Estimated by a model fitted to DFT

With estimated r2SCAN+rVV10, we obtain for P4/nmm PrOCl(001) on P4mm BaTiO3(110) an ideal work of separation of 0.77 J/m^2.
Calculations on a film of RhSi(110) on Ta2Si(211) with estimated r2SCAN+rVV10 yield an ideal work of separation of 3.55 J/m^2.
With estimated r2SCAN+rVV10, we obtain for a film of PrCd(110) on tetragonal MoO2(101) an ideal work of separation of 2.59 J/m^2.
With estimated r2SCAN+rVV10, we obtain for Pt(111) on top of corundum-structured In2O3(01−12) (remark: this method failed a lab check: a work of adhesion's change between two substrates) an ideal work of separation of 1.76 J/m^2.
With estimated r2SCAN+rVV10, we obtain for a film of Ca4P2O(001) on ZrCoBi(100) an ideal work of separation of 1.73 J/m^2.
Calculations on a film of β-MoTe2(001) on NiGe(101) with estimated r2SCAN+rVV10 yield an ideal work of separation of 1.06 J/m^2.
Calculations on a film of NaNO3(10-11) on KF(100) with estimated r2SCAN+rVV10 yield an ideal work of separation of 0.33 J/m^2.
With estimated r2SCAN+rVV10, we obtain for a film of Mg(10-11) on Sb2Te(0001) an ideal work of separation of 0.73 J/m^2.
With estimated r2SCAN+rVV10, we obtain for a film of YSi(111) on trigonal Pr2O3(0001) (remark: this method failed a lab check: work of separation) an ideal work of separation of 1.28 J/m^2.
Calculations on Ti(0001) on top of LiGaO2(010) with estimated r2SCAN+rVV10 (remark: this method failed a lab check: a work of adhesion's change between two substrates) yield an ideal work of separation of 3.67 J/m^2.
With estimated r2SCAN+rVV10, we obtain for a film of GeS(001) on BaSe(100) an ideal work of separation of 0.31 J/m^2.
Calculations on a film of Nb3Au(100) on PdHg(101) with estimated r2SCAN+rVV10 yield an ideal work of separation of 2.85 J/m^2.
With estimated r2SCAN+rVV10, we obtain for a film of VB2(10-12) on Fe(110) an ideal work of separation of 4.48 J/m^2.
With estimated r2SCAN+rVV10, we obtain for a film of cubic NbN(100) on V3Sn(100) an ideal work of separation of 3.21 J/m^2.
With estimated r2SCAN+rVV10, we obtain for a film of Ba3MgNb2O9(01-11) on AlInAs2(100) [zincblende (110)] an ideal work of separation of 0.94 J/m^2.
With estimated r2SCAN+rVV10, we obtain for a film of TiW(100) [bcc (100)] on Cu(100) an ideal work of separation of 3.46 J/m^2.
Calculations on Pnma Ca3SiO(110) on R-3m KLuS2(0001) with estimated r2SCAN+rVV10 yield an ideal work of separation of 0.9 J/m^2.
Calculations on a film of NbRh3(111) on RuGa2(001) with estimated r2SCAN+rVV10 (remark: this method failed a lab check: work of separation) yield an ideal work of separation of 4.65 J/m^2.
Calculations on Mg(0001) on SiO2(100) (rutile structure) with estimated r2SCAN+rVV10 (remark: this method failed a lab check: a work of adhesion's change between two substrates) yield an ideal work of separation of 0.47 J/m^2.
With estimated r2SCAN+rVV10, we obtain for a film of CrSb(10-10) on Al(110) an ideal work of separation of 1.68 J/m^2.
With estimated r2SCAN+rVV10, we obtain for a film of AlTi4N3(0001) on ZnSe(111)A (remark: this method failed a lab check: work of separation) an ideal work of separation of 2.68 J/m^2.
With estimated r2SCAN+rVV10, we obtain for I-42d CuAlSe2(101) on P21/c HfO2(10-1) an ideal work of separation of 1.23 J/m^2.
With estimated r2SCAN+rVV10, we obtain for a film of Ta5Si3(110) on SrCl2(111) (remark: this method failed a lab check: work of separation) an ideal work of separation of 0.67 J/m^2.
With estimated r2SCAN+rVV10, we obtain for a film of Cr2AlC(0001) on Ca2Nb2O7(110) (remark: this method failed a lab check: work of separation) an ideal work of separation of 1.23 J/m^2.